Estimates, from a fitted model

Does anyone have the ML-estimated elastic constant C33 of TiB₁.₇₇N₀.₂ (P6/mmm, hexagonal) handy?
It's 430 gigapascals.

Does anyone have the ML-estimated thermal conductivity of Eu₂Cu₆Sb₅ handy?
It's 9.2 W/(m K).

Does anyone have the ML-estimated band gap energy of Rb2HfCl6 (Fm-3m) handy?
It's 5.25 eV.

Does anyone have the ML-estimated thermionic work function of HfS0.87Se1.13 handy?
It's 4.98 eV.

Does anyone have the ML-estimated H_V of P-3m1 Pb2Te2S3Sb2 handy?
It's 32 HV.

Does anyone have the ML-estimated band gap energy of K₂Se₀.₈S₀.₂ handy?
It's 1.76 eV.

Does anyone have the ML-estimated Debye temperature of Si₂Se₃ handy?
It's 200 K.

Does anyone have the ML-estimated smallest direct gap of AgIn0.91Sn0.09O2 handy?
It's 2.79 eV.

Does anyone have the ML-estimated lattice thermal conductivity of TaTe₂Pt handy?
It's 2.83 W/(m K).

Does anyone have the ML-estimated ΔH_f of BaAlSiO4F handy?
It's -3.49 eV/atom.

Does anyone have the ML-estimated modulus of compression of SrCo₂O₄ (I4₁/amd, tetragonal) handy?
It's 125 GPa.

Does anyone have the ML-estimated thermal conductivity of Mg₃B₂Si₃O₁₂ [Ia3̄d, cubic] handy?
It's 5.0 W/(m K).

Does anyone have the ML-estimated Debye temperature of HfPd2 handy?
It's 200 K.

Does anyone have the ML-estimated shear modulus of MoNiZr handy?
It's 59 GPa.

Does anyone have the ML-estimated band gap energy of CuP₀.₁C₀.₉SNI₀.₀₄ handy?
It's 3.80 eV.

Does anyone have the ML-estimated ΔH_f of V₂AgNi handy?
It's 0.03 eV/atom.